Values estimated by a neural network for possibly hypothetical materials

With ML-r2SCAN+U, we obtain for triclinic AlNi(BF4)F2 [P1, no. 1] a widest phonon gap of 185 cm-1. Calculations on cubic Rb2TlFeF6 [Fm-3m, no. 225] with ML-r2SCAN+U yield a widest phonon gap of 102 cm-1. With ML-r2SCAN+U, we obtain for triclinic Y5Mo4O16 [P1, no. 1] a widest phonon gap of 15 cm-1. Calculations on monoclinic AgPtCr2O7 [C2, no. 5] with ML-r²SCAN yield a widest phonon gap of 140 cm-1. With ML-r²SCAN, we obtain for triclinic Ca3La2Ti3Ge3O22 [P-1, no. 2] a widest phonon gap of 147 cm-1. With ML-r²SCAN, we obtain for hexagonal Co2OTeF2 [P63/m, no. 176] a widest phonon gap of 37 cm-1. With ML-r2SCAN+U, we obtain for BaSrSi2O5 [P4/mmm] a widest phonon gap of 130 cm-1. Calculations on h-terbium indate with ML-r²SCAN yield a widest phonon gap of 16 cm-1. Calculations on Ag2BiInS4 [P-62m] with ML-r²SCAN yield a widest phonon gap of 10 cm-1. With ML-r²SCAN, we obtain for Ca2TeO4 [Fddd] a widest phonon gap of 102 cm-1. Calculations on tetragonal Ba2AlS6 [P42/nmc, no. 137] with ML-r2SCAN+rVV10 yield a widest phonon gap of 117 cm-1. Calculations on orthorhombic Cs2SrO2 [Ibam, no. 72] with ML-r²SCAN yield a widest phonon gap of 18 cm-1.